These calculated values have been blurred a little, so none is exact

Q: What does approximate HSE06 give for B on the Si site in 3C-SiC [F-43m]?
A: The ε(0/-1) − E_V is 0.4 eV.

Task: estimate the approximate HSE06 result for Sn at a site normally held by Ga immediately neighbouring a vacancy left by a missing Ga atom in wurtzite GaN.
Answer: ε(-1/-2) − E_V 1.68 eV

Task: estimate the approximate HSE06 result for Ta on Hf's site next to interstitial N in monoclinic HfO2 (remark: Ta_Hf–N_i(-2) can rearrange into a lower defect; Ta_Hf–N_i can rearrange into a lower defect).
Answer: 0/-2 transition level relative to the CBM (downward) 2.13 eV

Q: What does approximate r2SCAN give for the +2 state of Ru in interstitial configuration in Al2O3 [R-3c] (corundum) (remark: At the highest saddle the closed shell isn't the lowest electronic state)?
A: The activation energy for migration (along [0 0 1]) is 4.46 eV.

Task: estimate the approximate HSE06 result for substitutional B on the Si sublattice beside B replacing a Si atom in c-Si.
Answer: binding energy of the complex formed via B_Si(-1) + B_Si(-1) → B_Si–B_Si(-2) -1.01 eV

Q: What does approximate HSE06 give for Y on Ca's site next to interstitial H in fluorite CaF2 (remark: Y_Ca–H_i(+2) is lower with its parts further apart)?
A: The +2/0 charge-state transition energy above the VBM is 5.43 eV.

Q: What does approximate HSE06 give for a nearest-neighbor pair of W substituting for Hf and a La_Hf substitution in Hf0.5Zr0.5O2 in hafnia's polar orthorhombic form, with Hf and Zr in alternate (001) planes?
A: The ε(0/-1) measured down from the conduction band edge is 1.79 eV.

Q: What does approximate HSE06 give for S on N's site in c-BN (remark: at or just beyond a band edge in HSE06)?
A: The (+1/-1) level measured from the valence band maximum is 6.08 eV.